According to ML-r2SCAN+rVV10 with HSE06 band edges, P6/mmm LaGa2(0001) on P42/nmc HfO2(101) (remark: this method failed a lab check) has a Schottky barrier height for electrons of 1.37 eV.
At the ML-r2SCAN+rVV10 with HSE06 band edges level, a LaCd(111)/CaI$_2$(0001) stack (remark: this method failed a lab check) shows a Schottky barrier height for electrons of 0.32 eV.
According to ML-r2SCAN+rVV10 with HSE06 band edges, Fm-3m Co2FeSi(110) on R3c Ag3AsS3(11-20) (remark: this method failed a lab check) has a Schottky barrier height for electrons of 1.14 eV.
According to ML-r2SCAN+rVV10 with HSE06 band edges, a CoSi$_2$(111)/AgTaF$_6$(110) stack (remark: this method failed a lab check) has a Schottky barrier height for electrons of 2.72 eV.